Calculated results with some random noise added

At the approximate HSE06 level, Mg replacing a Ge atom in α-quartz GeO2 shows a E_C − ε(-1/-2) of 2.14 eV.

According to approximate HSE06, Mg occupying one In site with the O vacancy as its nearest neighbour in bixbyite In2O3 has a depth of the +2/+1 level below the CBM of 2.34 eV.

According to approximate HSE06, the C_Si-Ga_Si complex in 4H-SiC has an energy of the 0/-1 transition below the conduction band bottom of 2.72 eV.

At the approximate HSE06 level, C substituting for O paired with the H_i defect at nearest-neighbour distance in HfZrO4 [Pc] (an ordered alloy) shows a distance of the +5/+3 level below the conduction band of 2.74 eV.

According to approximate HSE06, a complex of a P atom occupying a Si site and a vacant O site in zircon, ZrSiO4 has an energy of the 0/-1 transition below the conduction band bottom of 0.53 eV.

According to approximate HSE06, Hf on Zr's site next to interstitial O in baddeleyite (ZrO2) has a distance of the 0/-2 level below the conduction band of 2.95 eV.

At the approximate HSE06 level, N substituting for O in monoclinic Ga2O3 shows a +4/+2 transition level relative to the CBM (downward) of 3.7 eV.

At the approximate HSE06 level, the C_Al-Zn_Al complex in alpha-Al2O3 [R-3c] shows a transition level below conduction band (+3/+2) of 7.99 eV.

According to approximate HSE06, a complex of N at a site normally held by O and a single Sr atom replacing La at nearest-neighbour separation in rhombohedral LaAlO3 [R-3c] has a charge transition level (+3/+2) below the conduction band minimum of 4.7 eV.